Compound  Space group  Method  Modulus of rigidity (G) [GPa]
Hf3ZrN2Se2  P3m1  ML-r²SCAN  109